A fitted model's guesses for possibly hypothetical materials:

According to ML-r2SCAN, orthorhombic Ba1 Ga1 P11 Th7 (space group P212121) has a predicted Eg of 0.3 eV.
According to ML-r2SCAN+rVV10, orthorhombic Bi1 La4 Se2 Sn1 (space group Imma) has a heat of formation of -1.7 eV/atom.
At the ML-r2SCAN level, Fe3Sc2 (space group I4/mmm) shows an incompressibility of 94 GPa.
At the ML-HSE06 with spin–orbit coupling level, Mg0.375Zn0.625S/AlP0.5625As0.4375 (substrate: GaAs(001)) (remark: this method failed a lab check) shows a valence band offset (first layer relative to the second layer) of -1.2 eV.
At the ML-HSE06 level, the (001) surface of Cs4VSe4 (space group I41/acd) (from the bulk band edges) shows an ionization potential (IP) of 3.2 eV.
At the ML-HSE06 on a learned potential's paths level, O vacancy (V(O)) diffusion in orthorhombic Cd1 Cu2 Ga4 O10 (space group Pca21) (ion charge: -2, path: the easiest) shows an activation barrier for hopping of 1.0 eV.
At the ML-r2SCAN+rVV10 with HSE06 band edges level, the interface between La(001) and LaOBr(001) shows a ΦBn of 0.6 eV.
At the ML-r2SCAN level, a MgCu2-type YbNi2(110) slab shows a work function Φ of 3.5 eV.
At the ML-r2SCAN level, a-Se72Sb18Te10 (remark: a learned potential made the glass) shows a zero-frequency dielectric constant of 20.
At the ML model of a dielectric-dependent hybrid with spin–orbit coupling level, BiScO3/Y0.5La0.5ScO3 (substrate: LaScO3(001)) (remark: this method failed a lab check) shows a valence band offset (first layer relative to the second layer) of 0.8 eV.
According to ML-r2SCAN, a tetragonal Cu2 Hg1 O4(100) slab (space group I41/a) has an ionization potential (IP) of 6.3 eV.
At the ML-r2SCAN+rVV10 level, amorphous Sn29P26Ga24W21 oxide (remark: a learned potential made the glass) shows a Young's modulus (Y) of 62 GPa.
At the ML-r2SCAN level, TaTi2Ga2SiO11 (space group P-31m) shows an incompressibility of 225 GPa.
According to ML-r2SCAN+rVV10 with HSE06 band edges, an Al dopant on a Be site (AlBe) in triclinic Be3 Ga1 Mg9 Se13 (space group P1) (remark: further charges may be stable) has an E(+1/0) - E_VBM of 1.7 eV.
At the ML-r2SCAN on a learned potential's paths level, O vacancy (V(O)) diffusion in orthorhombic Ga1 O3 Y1 (space group Pnma) (ion charge: -2, path: the easiest) shows an activation barrier for hopping of 0.6 eV.
At the ML-r2SCAN+rVV10 with HSE06 band edges level, a native Te interstitial (Te(i)) in rhombohedral S1 Sb2 Te2 (space group R-3m) (at the defect's most favorable μ limit) (remark: further charges may be stable) shows a formation energy with the Fermi level at midgap of 2.1 eV.
According to ML-r2SCAN+rVV10, a-Te41Se34Sr13La12 (remark: a learned potential made the glass) has a volumetric mass density of 5.4 g/cm³.
According to ML-r2SCAN, rhombohedral O8 Pt3 Sr2 (space group R-3m) has an electron band mass of 2.2 m_e.
According to ML-r2SCAN+rVV10 with HSE06 band edges, Sc on the Sn site (ScSn) in tetragonal As4 Sc2 Si1 Sn1 (space group I-4) (at the defect's most favorable μ limit) (remark: further charges may be stable) has a formation energy with the Fermi level at midgap of 1.0 eV.
At the ML-r2SCAN and r2SCAN+rVV10 level, tetragonal Ca1 Cl4 Rb2 (space group I4/mmm) shows an εs of 8.
According to ML-r2SCAN with HSE06 band edges, a Ge dopant on a P site (GeP) in monoclinic zinc diphosphide (space group P21/c) (remark: further charges may be stable) has an acceptor ionization energy (0/-1) of 0.9 eV.
According to ML-r2SCAN, an orthorhombic As1 Gd3 O5 Zr1(110) slab (space group Cmc21) has an E_surf of 1.0 J/m².
At the ML-r2SCAN level, Ti2V2Sb3 (space group C2/m) shows a heat of formation of -0.4 eV/atom.
At the ML-r2SCAN+rVV10 level, a KBr(100)/BaCl2(001) stack (remark: this method failed a lab check) shows a work per unit area to separate the interface into two free surfaces of 0.3 J/m².
At the ML-r2SCAN+rVV10 with HSE06 band edges level, Fe(110) on Y2Si2O7(111) (thortveitite structure) shows a ΦBn of 2.2 eV.
At the ML-r2SCAN+rVV10 level, a Cs2S3(110)/CaMg2Bi2(0001) stack (remark: this method failed a lab check) shows a work per unit area to separate the interface into two free surfaces of 0.4 J/m².
At the ML-r2SCAN level, amorphous Ti44Ni31Zr25 alloy (remark: a learned potential made the glass) shows a formation energy of -0.2 eV/atom.
At the ML-r2SCAN+rVV10 level, monoclinic Ag4GeSe4·14H2O (space group C2) shows an electron band mass of 0.5 m_e.
According to ML-r2SCAN and r2SCAN+rVV10, trigonal Au3 Cs1 Se2 (space group P-3m1) has an electronic dielectric constant of 6.0.
According to ML-PBEsol, an orthorhombic B1 Ta2 Tc1(010) slab (space group Cmcm) has a work function Φ of 4.9 eV.
At the ML-r2SCAN+rVV10 with HSE06 band edges level, the Ir(100)/single-layer HfS2 contact (remark: this method failed a lab check) shows a ΦBn of 0.7 eV.
At the ML-r2SCAN level, the (010) surface of Sn2W3Si4 (space group Fmm2) shows a r2SCAN-calculated carbon adsorption energy ΔE_C of 2.2 eV.